AsBiO5Sr (P-1, #2) | ML-r2SCAN | CBM effective mass: 1.0 m_e
MgO2H2(0001)/rhombohedral MoS2(0001) stack | ML-r²SCAN+rVV10 (remark: this method failed a lab check) | work of separation: 0.3 J/m²
Cu4SeTe5 (Pmmn, #59) | ML-r2SCAN | electron-phonon resistivity at 300 K: 84 μΩ·cm
(111) Bi2IrNb3PS7 surface (P-4m2, #115) | ML-r2SCAN | surface energy per unit area: 0.6 J/m²
Be10Pd2Pt3O15 (beryllium palladium platinum oxide) (P4_2/mmc, #131) | ML-HSE06 | optical permittivity ε_opt: 5.0
BaNiO6Si2 (C2/c, #15) | ML-r²SCAN+U | hole effective mass: 7 m_e
junction between InxGa1−xAs (x = 0.5) and InxAl1−xAs (x = 0.625), coherently strained to (001)-oriented In0.4375Ga0.5625As | ML-HSE06 + SOC (remark: this method failed a lab check) | band offset CBM(In0.625Al0.375As) − CBM(In0.5Ga0.5As): 0.3 eV
BaPd(010)/Bi3Se4(0001) stack | ML-r²SCAN+rVV10 (remark: this method failed a lab check) | work of separation: 1.2 J/m²
NiGe(001) contact to TlF(100) | ML-r²SCAN+rVV10 with HSE06 band edges (remark: this method failed a lab check) | barrier height Φ_Bn: 1.0 eV
Se(10-10)/LiZnP(110) stack | ML-r²SCAN+rVV10 (remark: this method failed a lab check) | work of separation: 0.6 J/m²
VMnSi2 (vanadium manganese silicide) (Pnma, #62) | ML-r2SCAN | predicted VBM–CBM gap: 0.0 eV
a-Si21.6Al12.2Y5.5O42.5N18.2 | ML-r²SCAN+rVV10 (remark: a learned potential made the glass) | Young's modulus E: 135 GPa
C15H9I2N (P-1, #2) | ML-r²SCAN+rVV10 | bulk modulus K: 11 GPa
LiCrSiO4 (P4122) | ML-HSE06 | predicted VBM–CBM gap: 5.4 eV
amorphous silver-gallium-silicon-selenium (21 at.% Ag, 6 at.% Ga, 16 at.% Si and 57 at.% Se) | ML-r²SCAN+rVV10 (remark: a learned potential made the glass) | Young's modulus E: 28 GPa
amorphous hafnium-titanium-hydrogen (31 at.% Hf, 3 at.% Ti and 66 at.% H, mass density 2.091 g cm⁻³) | ML-r²SCAN+rVV10 (remark: a learned potential made the glass) | formation energy: -0.6 eV per atom
junction between InxGa1−xAs (x = 0.875) and InAs1−xPx (x = 0.4375), coherently strained to (001)-oriented InAs | ML-HSE06 + SOC (remark: this method failed a lab check) | band offset CBM(InAs0.5625P0.4375) − CBM(In0.875Ga0.125As): 0.2 eV
KNb0.75Sb0.25O3/KTaO3 on BaSnO3(001) | an ML model of a dielectric-dependent hybrid + SOC (remark: this method failed a lab check) | band offset VBM(KNb0.75Sb0.25O3) − VBM(KTaO3): 0.0 eV
SrAgInSe3 (strontium silver indium selenide) (P2_1/m, #11) | ML-r²SCAN+rVV10 | predicted VBM–CBM gap: 0.7 eV
Ag2Sc2PuO6 (silver scandium plutonium oxide) (C2/m, #12) | ML-r2SCAN | bulk modulus K: 91 GPa
amorphous titanium-zirconium-silicon-phosphorus alloy (42 at.% Ti, 24 at.% Zr, 14 at.% Si and 20 at.% P) | ML-r2SCAN (remark: a learned potential made the glass; the modulus is about 15% above a fully relaxed glass's) | Young's modulus E: 144 GPa
amorphous germanium-arsenic-tellurium (17 at.% Ge, 22 at.% As and 61 at.% Te) | ML-r²SCAN+D3 (remark: a learned potential made the glass) | formation energy: 0.1 eV per atom
Cu2GeSe3(010)/AlP(110) heterojunction | ML-r²SCAN+rVV10 with HSE06 band edges | band offset VBM(Cu2GeSe3) − VBM(AlP): 1.2 eV
Ba2CoNiO4 (barium cobalt nickel oxide) (Cmcm, #63), Nd incorporated on the Ba sublattice (NdBa) | ML-r²SCAN with HSE06 band edges (remark: further charges may be stable; 4f levels left out) | charge-state transition level (+/0) referenced to the VBM: 2.1 eV
(10-10) ruthenium tetraboride surface (P6_3/mmc, #194) | ML-r²SCAN+rVV10 | electron work function: 5.2 eV
junction between In0.375Ga0.625As0.3125P0.6875 and In0.125Al0.4375Ga0.4375P, coherently strained to (110)-oriented GaAs | ML-HSE06 + SOC (remark: this method failed a lab check) | band offset VBM(In0.375Ga0.625As0.3125P0.6875) − VBM(In0.125Al0.4375Ga0.4375P): 0.3 eV
In4SSe3 (P6_3mc, #186) | ML-r2SCAN | bulk modulus K: 20 GPa
Ir5NbC6 (C2/m), neutral Ir vacancy, Ir-rich | ML-r2SCAN | E_form: 1.7 eV
Cr6In2B3C (Cmcm), (112) surface | ML-r2SCAN | surface energy per unit area: 1.9 J/m²
Ag4Mg8Si3O16 (P-3m1), neutral O vacancy, O-rich | ML-HSE06 | E_form: 4.3 eV
CrIn8As7P2S36 (P-4), (120) surface | ML-r²SCAN+rVV10 | ionization energy: 5.8 eV
lead(II) sulfide (Fm-3m, #225), interstitial H (H_i) | ML-HSE06 (remark: further charges may be stable) | charge-state transition level (+/0) referenced to the VBM: 0.8 eV